Rough figures, taken from calculations and perturbed at random.

With approximate r2SCAN+rVV10 with HSE06 band edges, the hole barrier from the lower sheet into the upper for the 2D heterostructure CaI2/phosphorene (remark: this method failed a lab check: barrier for holes) is about 1.8 eV.
The approximate r²SCAN data give the partition energy (inside Si0.5Ge0.5 less inside Si) for the Si0.5Ge0.5/Si(110) interface containing Br interstitials (1.19×10¹⁴ per cm²) (remark: another sort of site lies lower; the alloy is an ordered stand-in) as -0.20 eV.
Turning to I41/amd TiO2(112) on I4mm BaSrTi2O6(110) [perovskite (100)], the approximate r2SCAN+rVV10 with HSE06 band edges valence offset (film less substrate) amounts to -0.41 eV.
For F on O's site next to Zr on In's site in bixbyite In2O3 (Ia-3), we find the approximate r²SCAN lowest energy found relative to the nearest pair (charge +2, 3.83 Å apart) to be -0.3 eV.
The binding energy (positive if they attract) (between neutral defects) that approximate HSE06 assigns to Sc_{Si}-Si_{C} in 4H-carborundum is 1.0 eV.
Note on the Si(100)/AlInP2(100) [zincblende (110)] heterojunction: conduction offset (film less substrate) with approximate r2SCAN+rVV10 with HSE06 band edges is about -0.7 eV.
The table lists the approximate r²SCAN binding energy (positive if they attract) (Mg_In(0) + Si_In(+1) → Mg_In–Si_In(+1)) for Mg_{In}-Si_{In} in bixbyite diindium trioxide as about 0.5 eV.
The conduction offset (film less substrate) obtained with approximate r2SCAN+rVV10 with HSE06 band edges for the MgSe(100)/As2Te3(001) heterojunction is about 1.7 eV.
Note on the gold–vacancy pair moving on the titanium sublattice in titanium (P6_3/mmc, hcp): vacancy formation energy with approximate r²SCAN is about 2.63 eV.
For Mg_{Hf}-Sn_{Hf} in monoclinic hafnium(IV) oxide, the metastable transition level above valence band (-2/-3) at the approximate HSE06 level of theory is 4.86 eV.
According to approximate r2SCAN+rVV10 with HSE06 band edges, the valence offset (film less substrate) for the CaS(100)/CaTe(100) heterojunction equals -1.80 eV.
When the AlP0.1875Sb0.8125/Hg0.0625Mg0.9375Se heterojunction, (110) orientation, at the in-plane lattice constant of InAs is treated with approximate HSE06 + SOC, the hole barrier from the first layer into the second is about 1.9 eV.
Note that the approximate r²SCAN upper bound on the migration barrier (in all three dimensions) for Sb migration by the interstitial mechanism in GaN (P63mc, wurtzite, charge -1) (remark: In r2SCAN a form with the displaced host atom further from the guest, or the host further rearranged, lies up to 0.3 eV below the lowest compact form) is 2.11 eV.
